Values estimated by a neural network for known or invented materials

ML-r2SCAN+rVV10 with HSE06 band edges run on Pnma PdSi(111) on P-6m2 InSe(0001) (remark: this method failed a lab check) finished: electron barrier = -0.11 eV
ML-r2SCAN+rVV10 with HSE06 band edges run on I4/mcm Ir3Si(101)/Pbcm PbO(100) interface (remark: this method failed a lab check) finished: electron barrier = 0.87 eV
ML-r2SCAN+rVV10 with HSE06 band edges run on Ccce AuSn4(010) on Pm-3m KMgH3(100) (remark: this method failed a lab check) finished: electron barrier = 1.67 eV
ML-r2SCAN+rVV10 with HSE06 band edges run on Fm-3m Cu(111)/Pbca ZnAs(001) interface, coincidence cell 3 (remark: this method failed a lab check) finished: electron barrier = 0.74 eV
ML-r2SCAN+rVV10 with HSE06 band edges run on Fm-3m Al(100)/R-3 La4Ti3O12(10-14) interface (remark: this method failed a lab check) finished: electron barrier = 0.56 eV
ML-r2SCAN+rVV10 with HSE06 band edges run on Cmcm BaPd(010) on P63/mmc LiO(10-10) (remark: this method failed a lab check) finished: electron barrier = 1.16 eV
ML-r2SCAN+rVV10 with HSE06 band edges run on Fm-3m Ni(100)/I-42d ZnSnAs2(101) interface (remark: this method failed a lab check) finished: electron barrier = 0.44 eV
ML-r2SCAN+rVV10 with HSE06 band edges run on Pm-3m NbO(110)/P4_2/mnm SnO2(100) interface (remark: this method failed a lab check) finished: electron barrier = -0.59 eV
ML-r2SCAN+rVV10 with HSE06 band edges run on Fd-3m YPt2(111) on R-3m Sr3V2O8(0001) (remark: this method failed a lab check) finished: electron barrier = 0.44 eV
ML-r2SCAN+rVV10 with HSE06 band edges run on Fm-3m NbN(100)/P-4m2 AlGaAs2(001) [zincblende (100)] interface (remark: this method failed a lab check) finished: electron barrier = 0.92 eV
ML-r2SCAN+rVV10 with HSE06 band edges run on Pm-3m PrCd(100) on P212121 BaGeO3(001) (remark: this method failed a lab check; 4f levels left out) finished: electron barrier = 0.17 eV
ML-r2SCAN+rVV10 with HSE06 band edges run on P6_3/mcm Zr5Al3C(10-11)/I-42d CuGaS2(110) interface (remark: this method failed a lab check) finished: electron barrier = 0.85 eV
ML-r2SCAN+rVV10 with HSE06 band edges run on I4/mcm Mo5Si3(101)/I4/mmm Ba2ZrO4(001) interface (remark: this method failed a lab check) finished: electron barrier = 0.80 eV
ML-r2SCAN+rVV10 with HSE06 band edges run on C2/m Nb2Se(001)/Fm-3m SrO(100) interface (remark: this method failed a lab check) finished: electron barrier = 1.79 eV
ML-r2SCAN+rVV10 with HSE06 band edges run on Fm-3m PrH2(111)/6H SiC(0001)B interface (remark: this method failed a lab check; 4f levels left out) finished: electron barrier = 1.13 eV
ML-r2SCAN+rVV10 with HSE06 band edges run on Fm-3m Pd(100)/I4/mmm Sr2TiO4(001) interface (remark: this method failed a lab check) finished: electron barrier = 0.99 eV